Estimates, from a fitted model

For each compound: ML-estimated index of refraction; ML-estimated Debye temperature [kelvins]; ML-estimated band-gap energy [eV]; ML-estimated ΔH_f [eV/atom]
BaFeSi2O6, 1.7 430 3.1 -2.9
KNaMgP2O7, 1.5 510 7.3 -2.7
Ba0.75Zn0.25DyF5 (barium zinc dysprosium fluoride), 1.5 310 8.9 -4.1
Sr2InO3F, 1.8 370 4.2 -2.9
Er4P6K3C3O18, 1.7 340 5.6 -2.7
ClH4FeF3, 1.4 300 4.5 -1.4
HGaTiO4 (#148), 2.1 590 3.6 -2.4
BaGeS3, 2.2 230 3.1 -1.4
K0.95Cs0.05Mg2BF2O3, 1.5 470 7.7 -3.1
SrCo2As6H4O14, 1.8 310 3.0 -1.4
GdCdSbO (#129), 3.6 220 1.2 -1.8
Ca3Co2Ge3O12, 1.9 580 2.9 -2.4
Ba2NdGdO5 (barium neodymium gadolinium oxide) (#69), 2.0 320 4.5 -3.4
MgCr2O7 (magnesium chromium oxide), 2.0 330 2.2 -1.9
NbAsF10 (#2), 1.4 210 6.2 -2.7
IOSm (P4/nmm), 2.2 200 4.3 -3.0